Estimates, from a fitted model

# ML-estimated forbidden gap [eV]
thallium aluminum telluride (TlAlTe2) = 1.27
Ag2GeO3 [Cc, #9] = 1.93
beryllium zinc oxide (Be0.36Zn0.64O) = 4.45
HfPN3 = 3.40
potassium copper tin oxide (KCu3Sn2O6) = 2.13
Ga0.7Al0.4P0.6As0.3 = 1.98
SrSbNO2 = 2.54
YLiSeO = 3.76